Approximate values from a learned model (not first-principles results):

According to ML-r²SCAN, monoclinic Ga5 In9 Mg5 Sn1 [P2_1/c, #14] has a bulk modulus of 47.0 GPa.
At the ML-r2SCAN+rVV10 level, Mo(110) on N-ended Ti3AlN(111) (antiperovskite structure) (remark: this method failed a lab check) shows a work of separation of 4.69 J/m².
At the ML-r2SCAN+rVV10 level, TiPd3Sb4 [P-3m1] shows a formation energy of -0.43 eV per atom.
At the ML-r²SCAN level, amorphous Zn0.58Sn0.32In0.1O1.37 (remark: a learned potential made the glass) shows a static dielectric constant of 14.6.
According to ML-r2SCAN+D4, the (112) surface of Cs4TeSeS6 [Imm2] has an ionization energy of 4.21 eV.
At the ML-r²SCAN level, the (101) face of orthorhombic Cr22 Cs8 O2 [Pmm2, #25] shows a surface energy of 0.26 J/m².
At the ML-r2SCAN with HSE06 band edges level, Vac_Zr in orthorhombic Be1 Cd1 F10 Li2 Zr1 [Pmma, #51] (remark: further charges may be stable) shows a transition level above valence band (0/-1) of 2.62 eV.
According to ML-DFT-LDA, tetragonal Al2 Ge1 Ta1 [I-4m2, #119] has a shear modulus of 86 GPa.
At the ML-HSE level, amorphous Si0.5Ta0.36Ti0.07Y0.07O2.145 (remark: a learned potential made the glass) shows a predicted gap with tail states of 4.85 eV.
At the ML-r2SCAN+rVV10 level, trigonal Ca1 Cl6 Sc1 Tl1 [P-31c, #163] shows a hole mass of 0.90 m_e.
According to ML-r2SCAN+rVV10, the (40-1) face of monoclinic Bi7 Te1 [C2/m, #12] has a work function of 4.12 eV.
At the ML-r2SCAN+rVV10 level, C12H16K2N12O16Zn [C2/m] shows an electron effective mass of 4.0 electron masses.
At the ML-r2SCAN+rVV10 level, a single As ↔ Sb site swap in cubic As1 Ga4 Sb3 [P-43m, #215] (charge: 0) shows an energy to exchange two nearby atoms of -0.15 eV.
At the ML model of a dielectric-dependent hybrid with spin–orbit coupling level, the junction between AgNbO3 and K0.5Ag0.5Ta0.25Nb0.75O3 grown on LaGaO3(001) (remark: this method failed a lab check) shows a hole barrier from the first layer into the second of 0.45 eV.
According to ML-r2SCAN+rVV10, the (110) face of tetragonal Te4 Y1 [P4/mcc, #124] has a surface energy of 0.30 J/m².
At the ML-r2SCAN+rVV10 level, amorphous Hf56Co44 oxide (remark: a learned potential made the glass) shows a density of 8.25 g/cm³.